{"compound": "interface of Ga0.25Al0.75As with Sn0.0625Ge0.9375, coherently strained to (001)-oriented Ge", "method": "ML-HSE06 + SOC", "remark": "this method failed a lab check", "barrier height for electrons going from the first layer to the second layer [eV]": -0.17}